Surrogate-model predictions

We ran surrogate HSE on the Ti_La-Ti_La associate in hexagonal La2O3 (remark: shallow levels aren't counted) and found that its trap depth E_c − E_t (-/2-) is 0.75 eV. We ran ML-predicted HSE on the Li_i-Ga_Hf associate in HfZrO4 (space group Pc, No. 7) (ordered alloy structure) (remark: shallow levels aren't counted) and found that its trap level E_t − E_v (0/2-) is 5.1 eV. When Mn migration by the vacancy mechanism in NiSi2 (space group Fm-3m) (fluorite-type, on Si's site, paired with a vacancy of Si) is calculated with surrogate r²SCAN, the migration barrier is 1.76 eV. When the W_Ga-Sr_Ga associate in cubic GaP is calculated with ML-estimated HSE (remark: shallow levels aren't counted), the trap level E_t − E_v (-/2-) is 2.24 eV. We ran estimated HSE on the H_i-Sc_Mo associate in 2H-MoS2 (space group P63/mmc, No. 194) (remark: shallow levels aren't counted) and found that its trap level E_t − E_v (0/-) is 0.17 eV. When the N_i-Zr_Ga associate in monoclinic Ga2O3 is calculated with ML-estimated HSE, the E_bind (isolated defects minus complex) for (Zr_Ga-N_i)[0] from Zr_Ga[+] + N_i[-] is 1.06 eV. We ran surrogate r²SCAN on Sn migration by the interstitial mechanism in CdTe (space group F-43m) (zinc-blende, charge +4) and found that its migration barrier is 1.25 eV. When the C_Ge-Al_Ge associate in rutile GeO2 is calculated with ML-estimated HSE, the E_bind (isolated defects minus complex) for E_F at the CBM is 0.19 eV. When Fe on Al's site next to Hf on Al's site in alpha-Al2O3 (space group R-3c) is calculated with ML-predicted HSE, the E_bind (isolated defects minus complex) for (Fe_Al-Hf_Al)[3-] from Fe_Al[2-] + Hf_Al[-] is 0.83 eV. We ran ML-predicted HSE on the O_i-F_O associate in monoclinic ZrO2 (space group P21/c, No. 14) and found that its E_bind (isolated defects minus complex) for (F_O-O_i)[2+] from F_O[+] + O_i[+] is -0.15 eV. When C on Al's site next to Sr on Al's site in wurtzite AlN (space group P63mc) is calculated with surrogate HSE, the E_bind (isolated defects minus complex) for neutral pair from neutral constituents is 4.39 eV. When the Ti_Hf-Mo_Hf associate in zircon-type HfSiO4 is calculated with ML-estimated HSE, the E_bind (isolated defects minus complex) for E_F at the VBM is -0.17 eV.